Estimates only: a machine-learned model predicted what each named method would give, and no value below is a calculation or measurement. Some random noise has been added.

Using ML-predicted r2SCAN, we find that the dopant segregation energy (best interface site relative to the semiconductor interior, negative if the interface is preferred) for the As_Si substitutional defect located at the SiGe(110)/Tl (hcp) boundary (remark: an idealized interface) is -1.5 eV.
Evaluating the segregation energy (energy change on moving the dopant from inside the semiconductor to its most stable interface site) for substitutional Mg on the Si site where TiIr (relaxed from COD 1523519) meets Si(001) (remark: an idealized interface) with ML-predicted r2SCAN gives about -2.9 eV.
For substitutional Al on the Si site at the junction of Y and Si(111) (remark: an idealized interface), the ML-predicted r2SCAN bulk-to-interface transfer energy (dopant energy at the best interface site minus that in the semiconductor) is -0.9 eV.
Within the ML-predicted r2SCAN approximation, the segregation energy (best interface site versus semiconductor bulk, negative values favour pile-up) for the IrO2/SiGe(001) heterointerface hosting Zn on a host lattice site (remark: an idealized interface) takes the value -1.1 eV.
The entry for vanadium at an interstitial site in the interfacial region of HfGa3/Si(110) (remark: an idealized interface) records the ML-predicted r2SCAN interface segregation energy as about -2.20 eV.
The ML-predicted r2SCAN number for the interface segregation energy (referenced to the dopant inside the semiconductor, negative if the best interface site attracts it) of the Ni4B3/Si(001) interface with substitutional P on the Si site (remark: an idealized interface) is about -1.1 eV.
If ML-predicted r2SCAN is used for an extra Au atom between lattice sites at an interface site in the YSi/Ge(001) stack (remark: an idealized interface), the resulting interface segregation energy is -2.4 eV.
This section concerns one Cu atom in an interstitial position located at the Si(001)/amorphous SiO2 boundary (remark: an idealized interface; a learned potential made the glass), whose segregation energy (dopant energy at the best interface site minus that inside the semiconductor) in ML-predicted r2SCAN is -0.11 eV.
Property: bulk-to-interface transfer energy (dopant energy at the best interface site minus that in the semiconductor); system: interstitial C at the interface of WGe2 on Si(001) (remark: an idealized interface); ML-predicted r2SCAN value: -2.8 eV.
For substitutional Be at the interface that Si(111) forms with NbPt2 (relaxed from COD 1523673) (remark: an idealized interface), the ML-predicted r2SCAN segregation energy (dopant energy at the best interface site minus that inside the semiconductor) is -2.3 eV.
As for the Zn-on-Si substitution at the interface of Si(111) with an overlayer of CoSi2 (remark: an idealized interface), the best-site segregation energy with ML-predicted r2SCAN comes out at about -1.4 eV.
For the interfacial dopant segregation energy of a substitutional B atom placed at the HfH2 (relaxed from COD 2310961)-on-Si(111) interface (remark: an idealized interface), ML-predicted r2SCAN yields about -0.4 eV.
The interfacial dopant segregation energy that ML-predicted r2SCAN assigns to the TaNi2/Si(111) heterointerface hosting Ga substituting for Si (remark: an idealized interface) is -0.8 eV.
